Estimates from a network trained on simulations for known or invented materials.

Q: What does ML-r2SCAN+rVV10 give for orthorhombic potassium copper niobium sulfide K2CuNbS4 (space group Fddd)?
A: The stiffness matrix element C66 is 16.3 GPa.

Task: estimate the ML-r2SCAN result for hexagonal magnesium telluride MgTe3 (space group P63/mmc).
Answer: solar absorptance of an opaque sample 27.3 %

Q: What does ML-r2SCAN give for orthorhombic yttrium silver silicide Y3Ag4Si4 (space group Immm)?
A: The bare Drude plasma energy is 3.06 eV.

Task: estimate the ML-r2SCAN result for orthorhombic CaLaCuSeS2 (space group Cmcm).
Answer: hole effective mass along the c axis 2.00 m_0